Machine-learning estimates

amorphous Al53Y39Si8 oxide by an ML model of a learned potential -> volumetric mass density 3.87 g/cc
non-crystalline Ta0.64Ti0.18Sc0.18Ox by an ML model of a learned potential -> volumetric mass density 5.89 g/cc
non-crystalline Al0.75Si0.2Mg0.05Ox by an ML model of a learned potential -> volumetric mass density 2.78 g/cc
non-crystalline Al–As–Te–S (13 at.% Al, 6 at.% As, 52 at.% Te and 29 at.% S) by an ML model of a learned potential -> volumetric mass density 4.59 g/cc
amorphous Ge29As5Te66 by an ML model of a learned potential -> volumetric mass density 5.30 g/cc
non-crystalline Ge–Sb–Te (23 at.% Ge, 16 at.% Sb and 61 at.% Te) by an ML model of a learned potential -> volumetric mass density 5.70 g/cc
non-crystalline Ga–Si–Se (9 at.% Ga, 52 at.% Si and 39 at.% Se) by an ML model of a learned potential -> volumetric mass density 3.58 g/cc
non-crystalline As–Sb–S (27 at.% As, 16 at.% Sb and 57 at.% S) by an ML model of a learned potential -> volumetric mass density 3.46 g/cc